Estimated by a model fitted to DFT

[ML-estimated r2SCAN] NiSi2, Mo_Si + V_Si complex, fluorite-type: diffusion barrier = 1.87 eV
[surrogate r2SCAN] ZrO2 (P42/nmc), Bi(i) with charge +5, tetragonal: migration energy = 3.01 eV